Estimated by a model fitted to DFT

ML-estimated DFT-HSE06 predicts that a substitutional C impurity at the O site next to a substitutional Se impurity at the O site in rutile (titanium dioxide) (remark: shallow levels aren't counted) has a (4+/2+) CTL above the VBM of 2.55 eV.
surrogate DFT-HSE06 gives a substitutional F impurity at the O site next to a substitutional Ti impurity at the Zn site in zincite (zinc oxide) (remark: shallow levels aren't counted) a (3+/2+) CTL above the VBM of 1.77 eV.
surrogate DFT-HSE06 gives Al on Ca's site next to interstitial Cr in CaF2 [Fm-3m] (remark: shallow levels aren't counted) a (0/-) CTL above the VBM of 8.69 eV.
ML-predicted DFT-HSE06 predicts that Si on Ga's site next to a vacancy of N in wurtzite GaN [P63mc] (remark: shallow levels aren't counted) has a (2+/+) CTL above the VBM of 2.43 eV.
surrogate DFT-HSE06 gives F on O's site next to Fe on Al's site in α-Al2O3 [R-3c] (remark: shallow levels aren't counted) a (+/0) CTL above the VBM of 3.53 eV.
ML-DFT-HSE06 gives Ge on C's site next to Mg on C's site in 4H-SiC [P63mc] (remark: shallow levels aren't counted) a (2+/+) CTL above the VBM of 0.67 eV.
ML-DFT-HSE06 gives a substitutional K impurity at the Zr site next to a substitutional Mn impurity at the Zr site in HZO (HfZrO4) [Pc, #7] (an ordered alloy) (remark: shallow levels aren't counted) a (-/2-) CTL above the VBM of 1.89 eV.
ML-estimated DFT-HSE06 gives a substitutional Ge impurity at the Al site next to a N-on-Al antisite defect in wurtzite aluminum nitride (remark: shallow levels aren't counted) a (3+/2+) CTL above the VBM of 0.53 eV.
ML-DFT-HSE06 predicts that a Zn-on-Ga antisite defect next to a Zn monovacancy in IGZO (InGaZnO4) [P2/m, #10] (an ordered alloy) (remark: shallow levels aren't counted) has a (2-/3-) CTL above the VBM of 1.67 eV.
surrogate DFT-HSE06 predicts that a substitutional P impurity at the Ge site next to the Cr interstitial in hexagonal germanium dioxide (remark: shallow levels aren't counted) has a (0/-) CTL above the VBM of 5.16 eV.
ML-DFT-HSE06 predicts that a substitutional F impurity at the O site next to a substitutional K impurity at the Zr site in monoclinic zirconia [P21/c, #14] (remark: shallow levels aren't counted) has a (2+/+) CTL above the VBM of 0.8 eV.
ML-DFT-HSE06 gives a substitutional In impurity at the Zn site next to a substitutional Lu impurity at the Zn site in zincblende zinc telluride (remark: shallow levels aren't counted) a (2+/0) CTL above the VBM of 1.87 eV.